{"formula": "amorphous Si89La7Sc4 oxynitride with 9% N", "xc": "ML-DFT (r2SCAN)", "remark": "a learned potential made the glass", "estimated band gap (tail states included) [eV]": 3.8}
{"formula": "junction between BiScO₃ and CaSnO₃, (001) orientation, at the in-plane lattice constant of La₀.₅Y₀.₅ScO₃", "xc": "an ML model of a dielectric-dependent hybrid with spin–orbit coupling", "remark": "this method failed a lab check", "band offset CBM(CaSnO₃) − CBM(BiScO₃) [eV]": -0.3}
{"formula": "Cu₃Au(111)–MoS₂ monolayer interface", "xc": "ML-r²SCAN+rVV10 with HSE06 band edges", "remark": "this method failed a lab check", "electron barrier height [eV]": 0.5}
{"formula": "amorphous HfO₂–Ca₃Y interface", "xc": "ML-DFT (r2SCAN)", "remark": "a learned potential made the glass; this method failed a lab check", "metal gate effective work function [eV]": 3.2}
{"formula": "melt-quenched amorphous 61.7SiO₂–14.3Al₂O₃–16TiO₂–8ZnO (mol%)", "xc": "ML-r²SCAN+rVV10", "remark": "a learned potential made the glass", "Young's modulus [GPa]": 78}
{"formula": "Rh(110)–MoS₂ monolayer interface", "xc": "ML-r²SCAN+rVV10 with HSE06 band edges", "remark": "this method failed a lab check", "electron barrier height [eV]": 0.9}
{"formula": "SrBi₂F₈", "sg": "I422", "case": "at 300 K", "xc": "ML-DFT (r2SCAN)", "isotopically pure κ_ph [W m-1 K-1]": 1.4}
{"formula": "ZrGa₂ contact to In₂AsP(001)", "xc": "ML-r²SCAN with HSE06 band edges", "remark": "this method failed a lab check", "electron barrier height [eV]": -0.1}
{"formula": "Mn₃VPt₂N₂ (101̄1)", "sg": "P3m1", "xc": "an ML model of the study of adsorption in HSE06+D4 (starting from r²SCAN+rVV10's structures)", "O adsorption energy (HSE06+D4) [eV]": -1.0}
{"formula": "CrTa3(AsO4)6", "sg": "R3", "xc": "ML-r²SCAN+U and HSE06", "static ε_r": 11}
{"formula": "Sr0.5Pb0.5Zr0.25Ti0.75O3/KNbO3 on K0.5Ag0.5TaO3(001)", "xc": "an ML model of a dielectric-dependent hybrid with spin–orbit coupling", "remark": "this method failed a lab check", "band offset VBM(Sr₀.₅Pb₀.₅Zr₀.₂₅Ti₀.₇₅O₃) − VBM(KNbO₃) [eV]": 0.8}
{"formula": "ScTaNi₂Sn₂", "sg": "Pmm2", "xc": "ML-DFT (r2SCAN)", "ΔE_f [eV per atom]": -0.5}